Within ML-r2SCAN meta-GGA, a (11-20) slab of rhombohedral GaScN2 (space group R3m) is found to have an E_vac − E_VBM of 4.46 eV.